# Estimates from a network trained on simulations for known or invented materials (not first-principles results)

Calculations on Cr(110) in contact with CuAl2-structured Ni$_{2}$B(112) with ML-r²SCAN+rVV10 (remark: this method failed a lab check) yield a work of separation of 4.43 J/m². With ML-r²SCAN+rVV10, we obtain for Ni(111) in contact with MnP-structured NiSi(011) (remark: this method failed a lab check) a work of separation of 3.81 J/m². Calculations on Cu3Au(111) on RuB2(110) (ruthenium diboride structure) with ML-r²SCAN+rVV10 (remark: this method failed a lab check) yield a work of separation of 3.18 J/m². Calculations on Ca(111) in contact with TaN-ended TaN(0001) (ε-TaN type) with ML-r²SCAN+rVV10 (remark: this method failed a lab check) yield a work of separation of 3.02 J/m². Calculations on Pt$_{3}$Sn(111) in contact with molybdenum disilicide-structured WSi$_{2}$(001) with ML-r²SCAN+rVV10 (remark: this method failed a lab check) yield a work of separation of 3.61 J/m². With ML-r²SCAN+rVV10, we obtain for Pb(001) in contact with rock salt-structured NaF(001) (remark: this method failed a lab check) a work of separation of 0.22 J/m². Calculations on K(110) in contact with tugarinovite-structured WO$_{2}$(111) with ML-r²SCAN+rVV10 (remark: this method failed a lab check) yield a work of separation of 1.13 J/m². Calculations on Fe(110) in contact with ruthenium diboride-structured OsB$_{2}$(210) with ML-r²SCAN+rVV10 (remark: this method failed a lab check) yield a work of separation of 4.12 J/m². With ML-r²SCAN+rVV10, we obtain for NiAl(110) in contact with Zr-ended orthorhombic perovskite-structured SrZrO$_{3}$(010) (remark: this method failed a lab check) a work of separation of 1.29 J/m². With ML-r²SCAN+rVV10, we obtain for Pd(111) in contact with MnP-structured NiGe(011) (remark: this method failed a lab check) a work of separation of 3.18 J/m². With ML-r²SCAN+rVV10, we obtain for Fe(110) in contact with B-ended rhombohedral MoB2-structured MoB$_{2}$(0001) (remark: this method failed a lab check) a work of separation of 4.71 J/m². Calculations on In(101) on BaO(001) (rock salt structure) with ML-r²SCAN+rVV10 (remark: this method failed a lab check) yield a work of separation of 0.73 J/m². Calculations on Tl(0001) on YOF(0001) (rhombohedral oxyfluoride structure) with ML-r²SCAN+rVV10 (remark: this method failed a lab check) yield a work of separation of 0.32 J/m². With ML-r²SCAN+rVV10, we obtain for V(110) in contact with rhombohedral trifluoride-structured AlF$_{3}$(11$\bar{2}$0) (remark: this method failed a lab check) a work of separation of 1.05 J/m². With ML-r²SCAN+rVV10, we obtain for CuAu(101) on PbF2(110) (fluorite structure) (remark: this method failed a lab check) a work of separation of 0.52 J/m². With ML-r²SCAN+rVV10, we obtain for Ni(001) in contact with rhombohedral trifluoride-structured AlF$_{3}$(11$\bar{2}$0) (remark: this method failed a lab check) a work of separation of 0.42 J/m². Calculations on Ni(111) in contact with Ti-ended aluminium diboride-structured TiB$_{2}$(0001) with ML-r²SCAN+rVV10 (remark: this method failed a lab check) yield a work of separation of 5.57 J/m². Calculations on K(110) on ZnF2(110) (rutile structure) with ML-r²SCAN+rVV10 (remark: this method failed a lab check) yield a work of separation of 0.97 J/m². Calculations on Sb(0001) on CuAlO2(01−12) (delafossite structure) with ML-r²SCAN+rVV10 (remark: this method failed a lab check) yield a work of separation of 0.45 J/m². With ML-r²SCAN+rVV10, we obtain for Rh(001) on B-ended W2B(001) (CuAl2 structure) (remark: this method failed a lab check) a work of separation of 5.34 J/m². With ML-r²SCAN+rVV10, we obtain for Li(110) in contact with orthorhombic perovskite-structured LaScO$_{3}$(100) (remark: this method failed a lab check) a work of separation of 1.22 J/m². Calculations on Cr(110) in contact with zircon-structured HfSiO$_{4}$(100) with ML-r²SCAN+rVV10 (remark: this method failed a lab check) yield a work of separation of 1.45 J/m². With ML-r²SCAN+rVV10, we obtain for Pt(111) in contact with BN(110) (zinc blende type) (remark: this method failed a lab check) a work of separation of 1.67 J/m². With ML-r²SCAN+rVV10, we obtain for Cu3Au(111) on HfSi(210) (FeB structure) (remark: this method failed a lab check) a work of separation of 2.84 J/m².